Source of all values: a machine-learned model estimating the named method's output, not calculations or measurements. Some random noise has been added.

The ML-r2SCAN number for the segregation energy (best interface site versus semiconductor bulk, negative values favour pile-up) of interstitial B at the Nb5Si3 (relaxed from COD 1528784)/SiGe(001) interface (remark: an idealized interface) is about -3.57 eV.
For one C atom in an interstitial position at the junction of AuAl2 and Si(001) (remark: an idealized interface), the segregation energy (final minus initial energy as the dopant leaves the semiconductor interior for the best interface site) at the ML-r2SCAN level of theory is -1.8 eV.
Based on ML-HSE06, the incremental binding energy (separate cluster and interstitial minus the combined complex, all neutral) for one Au atom in an interstitial position trapped by a monovacancy with two N substituted in its first shell in silicon is estimated at about 4.06 eV.
ML-r2SCAN | the TiAl(101)/polar orthorhombic hafnia-type HfO2(210) stack with Al at an areal density of 5.3 nm^-2 between the layers (remark: not checked against measurements) | work of separation (relaxed, with the impurity staying on whichever surface gives the lower energy) | 1.6 J/m2
For an extra N atom between lattice sites located at the Si(111)/Ir boundary (remark: an idealized interface), the interfacial segregation energy (energy at the preferred interface site, taking the semiconductor interior as zero) at the ML-r2SCAN level of theory is -0.7 eV.
With exchange and correlation described by ML-r2SCAN+rVV10, the relaxed interfacial work of separation for TaN-ended Ta2N(10-11) (ε-Fe2N structure) coated with W(110), with an amount of Ti equivalent to 0.15 ML at the boundary (remark: this method has passed no lab check, and failed one on pairs that react) is about 4.1 J/m2.
For the nearest-neighbour configuration of Ag occupying one W site and the W vacancy in bulk 2H-WSe2, we find the ML-HSE06 defect-pair binding energy (all species neutral, positive for attraction) to be 0.4 eV.
For the Pt(111)/rock salt-type VN(001) stack with 4.3 atoms of N per square nanometre between the layers (remark: this method has passed no lab check, and failed one on pairs that react), we find the ML-r2SCAN+rVV10 relaxed work of separation to be 2.1 J/m2.
If ML-HSE06 is used for the first-neighbour pair formed by Ru substituting for Zr and Sr on the Zr sublattice in ZrO2, the resulting neutral binding energy (referenced to the two isolated neutral defects, positive if pairing is favoured) is 1.6 eV.
If ML-HSE06 is used for the first-neighbour pair formed by an interstitial Sc atom and interstitial Ta in GaN, the resulting neutral-pair binding energy (positive when the pair is more stable than its separate neutral parts) is 0.6 eV.
Note that the ML-HSE06 vacancy-dopant cluster binding energy (amount by which the neutral cluster lies below all its isolated neutral parts) for a complex of one vacancy and two Ga and one As on adjoining lattice sites in silicon is about 4.57 eV.
Note that the ML-r2SCAN+rVV10 relaxed separation work for In(101) deposited over 8.1 atoms/nm² of F on rutile-type MgF2(110) (remark: this method failed a lab check: a work of adhesion's change between two substrates) is 1.12 J/m².
This section concerns the TiN(001)/C-ended W2C(110) (ζ-Fe2N structure) junction incorporating 1.4e15 atoms/cm² of H (remark: not checked against measurements), whose film-substrate work of separation (including relaxation, with the impurity remaining on the surface where it is more stable) in ML-r2SCAN is 0.24 J/m2.
Q: What is the ML-r2SCAN segregation energy (best interface site versus semiconductor bulk, negative values favour pile-up) for one Mo atom in an interstitial position at the interface that Si(110) forms with Zr5Ge3 (Mn5Si3 type) (remark: an idealized interface)? A: about -2.7 eV.
